Estimated by a model fitted to DFT

Task: estimate the surrogate HSE06 result for F on O's site next to interstitial Li in Hf0.5Zr0.5O2 in hafnia's polar orthorhombic form, with Hf and Zr in alternate (001) planes.
Answer: binding energy (positive if they attract) (between neutral defects) 0.53 eV

Q: What does estimated r2SCAN give for Co(i) carrying total charge 0 in BN (F-43m) (zinc-blende)?
A: The migration barrier is 0.73 eV.

Q: What does ML-predicted HSE06 give for the Ge_Ga-Mn_Ga complex in monoclinic Ga2O3?
A: The complex binding energy with E_F at mid-gap is 0.06 eV.

Q: What does estimated HSE06 give for a vacancy on the C sublattice paired with Cd substituting for Si at nearest-neighbour distance in 4H-SiC (remark: shallow levels aren't counted)?
A: The thermodynamic +1/0 level above the valence band is 0.37 eV.